Estimates, from a fitted model

# ML-estimated forbidden gap [eV]; ML-estimated incompressibility [GPa]; ML-estimated shear modulus [GPa]; ML-estimated thermal conductivity [W/(m K)]
TmV0.25P0.75O4 3.8, 147, 62, 4.6
CdSe3I 2.0, 25.2, 12, 0.65
orthorhombic VCaNO2 (Pnma) 1.8, 87, 50, 3.3
LiNSi14 0.9, 90, 55, 8
FeAlO5P0.98As0.02 4.0, 86, 41, 3.1
BaY2NiSe4.75S0.25 1.0, 54, 29, 1.0
Hg3La4Sc6Se20Sr2 1.5, 59, 27, 0.72
NiK9TeI3O7 2.8, 22.3, 11, 0.75
rubidium platinum bromide Rb2PtBr6 1.8, 13.9, 7.0, 0.65
cubic Cd0.9Zn0.1Te0.97Se0.03 (F-43m) 1.5, 42.3, 15, 2.4
thallium indium aluminum selenide TlIn0.8Al0.2Se2 1.6, 26.0, 14, 0.42
neodymium tin oxide Nd1.995Sn0.005O3 4.8, 138, 48, 3.1
Hg0.15OZn0.85 2.3, 133, 36, 5.8
SmRbGeO4 5.2, 76, 36, 2.1
terbium bismuth iron oxide TbBi4Fe3O12 2.1, 106, 44, 1.9
gallium thulium oxide GaTmO3 4.9, 185, 90, 7.3